Estimated by a model fitted to DFT

We ran estimated r²SCAN on interstitial Lu (Lu(i)) diffusion in silicon (Si) (space group Fd-3m) (diamond-cubic, q = +1) and found that its migration barrier is 1.82 eV. We ran ML-HSE on Va(Ti)-mediated Fe(Ti) diffusion in titanium dioxide (TiO2) (space group P4_2/mnm) (rutile, q = 0) and found that its migration barrier is 2.08 eV. We ran ML-r²SCAN on interstitial Sb (Sb(i)) diffusion in cadmium telluride (CdTe) (space group F-43m) (zinc-blende, q = +1) and found that its migration barrier is 0.56 eV. We ran ML-r²SCAN on S migration by the interstitial mechanism in AlAs (space group F-43m) (zinc-blende, charge +2) and found that its migration barrier is 1.33 eV. When interstitial Cr (Cr(i)) diffusion in lanthanum aluminate (LaAlO3) (space group R-3c) (rhombohedral, q = +1) is calculated with ML-estimated r²SCAN, the migration barrier is 1.64 eV. When interstitial Pd (Pd(i)) diffusion in aluminum nitride (AlN) (space group P6_3mc) (wurtzite, q = +2) is calculated with surrogate r²SCAN, the migration barrier is 1.45 eV. When interstitial H (H(i)) diffusion in boron arsenide (BAs) (space group F-43m) (zinc-blende, q = -1) is calculated with estimated r²SCAN, the migration barrier is 1.03 eV. We ran ML-estimated r²SCAN on Ag migration by the interstitial mechanism in InP (space group F-43m) (zinc-blende, charge +2) and found that its migration barrier is 0.54 eV. We ran estimated r²SCAN on P migration by the interstitial mechanism in BeO (space group P63mc) (wurtzite, charge -1) and found that its migration barrier is 1.52 eV. When interstitial Re (Re(i)) diffusion in hafnium oxide (HfO2) (space group Pca2_1) (polar orthorhombic, q = +2) is calculated with estimated r²SCAN, the migration barrier is 2.97 eV. When Mn migration by the vacancy mechanism in GaSb (space group F-43m) (zinc-blende, on Ga's site, paired with a vacancy of Ga, charge +1) is calculated with surrogate r²SCAN, the migration barrier is 1.47 eV. We ran ML-predicted r²SCAN on Ba migration by the vacancy mechanism in Mo (space group Im-3m) (bcc, on Mo's site, paired with a vacancy of Mo) and found that its migration barrier is 1.86 eV. When interstitial Sb (Sb(i)) diffusion in germanium dioxide (GeO2) (space group P3_121) (α-quartz, q = +1) is calculated with ML-predicted r²SCAN, the migration barrier is 0.92 eV. When interstitial Pd (Pd(i)) diffusion in zinc selenide (ZnSe) (space group F-43m) (zinc-blende, q = +2) is calculated with ML-estimated r²SCAN, the migration barrier is 0.58 eV. When Ag migration by the interstitial mechanism in ZnTe (space group F-43m) (zinc-blende, charge +2) is calculated with estimated HSE, the migration barrier is 0.49 eV. We ran estimated r²SCAN on Re migration by the interstitial mechanism in ZnO (space group P63mc) (wurtzite, charge 0) and found that its migration barrier is 1.05 eV. We ran surrogate r²SCAN on interstitial As (As(i)) diffusion in silicon carbide (SiC) (space group P6_3mc) (4H, q = -1) and found that its migration barrier is 1.87 eV. We ran ML-estimated r²SCAN on interstitial N (N(i)) diffusion in silica (SiO2) (space group P3_221) (α-quartz, q = 0) and found that its migration barrier is 1.28 eV. We ran ML-predicted r²SCAN on interstitial Br (Br(i)) diffusion in scandium oxide (Sc2O3) (space group Ia-3) (bixbyite, q = +1) and found that its migration barrier is 1.36 eV. We ran estimated r²SCAN on Fe migration by the interstitial mechanism in GaAs (space group F-43m) (zinc-blende, charge +3) and found that its migration barrier is 0.84 eV. We ran ML-r²SCAN on Va(Rh)-mediated K(Rh) diffusion in rhodium (Rh) (space group Fm-3m) (fcc) and found that its migration barrier is 2.16 eV. We ran ML-predicted r²SCAN on interstitial Zn (Zn(i)) diffusion in zirconia (ZrO2) (space group P4_2/nmc) (tetragonal, q = +2) and found that its migration barrier is 1.68 eV. We ran estimated r²SCAN on interstitial Hf (Hf(i)) diffusion in zirconium silicate (ZrSiO4) (space group I4_1/amd) (zircon-type, q = +2) and found that its migration barrier is 0.61 eV. When interstitial Fe (Fe(i)) diffusion in YAG (Y3Al5O12) (space group Ia-3d) (garnet, q = +2) is calculated with estimated r²SCAN, the migration barrier is 0.77 eV. When interstitial Sc (Sc(i)) diffusion in calcium fluoride (CaF2) (space group Fm-3m) (fluorite-type, q = +3) is calculated with ML-estimated HSE, the migration barrier is 2.57 eV. We ran ML-predicted r²SCAN on Va(O)-mediated As(O) diffusion in strontium titanate (SrTiO3) (space group I4/mcm) (tetragonal, q = -1) and found that its migration barrier is 2.22 eV. When B migration by the interstitial mechanism in Si2N2O (space group Cmc21) (orthorhombic, charge +1) is calculated with ML-r²SCAN, the migration barrier is 1.64 eV. We ran ML-estimated r²SCAN on interstitial Re (Re(i)) diffusion in SiGe (space group F-43m) (ordered zinc-blende, q = +2) and found that its migration barrier is 1.28 eV. When interstitial W (W(i)) diffusion in hafnium silicate (HfSiO4) (space group I4_1/amd) (zircon-type, q = +4) is calculated with ML-predicted r²SCAN, the migration barrier is 1.17 eV. We ran surrogate r²SCAN on interstitial Cr (Cr(i)) diffusion in germanium (Ge) (space group Fd-3m) (diamond-cubic, q = +2) and found that its migration barrier is 0.52 eV. When interstitial As (As(i)) diffusion in lithium tantalate (LiTaO3) (space group R3c) (rhombohedral, q = +1) is calculated with ML-HSE, the migration barrier is 0.99 eV. When Va(Ti)-mediated Na(Ti) diffusion in titanium (Ti) (space group P6_3/mmc) (hcp) is calculated with estimated r²SCAN, the migration barrier is 0.94 eV.